Within ML-DD-RSH-CAM, a vacancy on the nitrogen sublattice (V$_{\mathrm{N}}$) in magnesium tantalum aluminum nitride (Mg$_{4}$Ta$_{2}$AlN$_{7}$) (space group #8) (remark: further charges may be stable) is found to have a (+/0) defect level above the top of the valence band of 2.74 eV.

A nitrogen atom occupying an oxygen lattice site (N$_{\mathrm{O}}$) in Sr$_{6}$ScAl(BO$_{3}$)$_{6}$ (space group #148) was studied in ML-r2SCAN with HSE06 band edges (remark: further charges may be stable), where its (+/0) defect level above the top of the valence band equals 0.82 eV.

A silicon atom occupying an aluminum lattice site (Si$_{\mathrm{Al}}$) in Al$_{5}$As$_{3}$S$_{3}$ (space group #25) was studied in ML-r2SCAN with HSE06 band edges (remark: further charges may be stable), where its (+/0) defect level above the top of the valence band equals 2.08 eV.

Within ML-r2SCAN with HSE06 band edges, a vacancy on the lanthanum sublattice (V$_{\mathrm{La}}$) in La$_{2}$O$_{2}$(CrO$_{4}$) (space group #15) (remark: further charges may be stable) is found to have a (+/0) defect level above the top of the valence band of 1.26 eV.